Surrogate-model predictions

ML-predicted r²SCAN+rVV10 run on I4/mcm Mo5Si3(100) on Fm-3m ZrN(100) finished: work of separation W_sep = 2.92 J m-2